melt-quenched amorphous 44.2Al2O3–22.5Nb2O5–33.3ZrO2 (mol%) was studied in ML-r²SCAN with HSE06's shift (remark: a learned potential made the glass; this method failed a lab check), where its predicted Tauc gap equals 4.44 eV.